| formula | space group | case | functional | defect formation energy [eV] |
|---|---|---|---|---|
| NiGaO$_3$ | No. 73 | neutral missing O atom, oxygen chemical potential at its upper limit | ML-r2SCAN | 2.27 |
| AgGa$_2$SbSe$_2$ | No. 119 | neutral missing Se atom, selenium chemical potential at its upper limit | ML-r2SCANh | 2.51 |
| Ba$_3$Rh$_2$Ge$_2$ | No. 143 | neutral missing Ge atom, germanium chemical potential at its upper limit | ML-r2SCAN | 2.69 |
| Li$_3$AgSn | No. 160 | neutral missing Sn atom, tin chemical potential at its upper limit | ML-r2SCAN+rVV10 | 2.15 |